According to ML-r2SCAN with HSE06 band edges, the ScRu/α-Ga2O3(0001) interface (remark: this method failed a lab check) has a φ_Bn of 0.0 eV.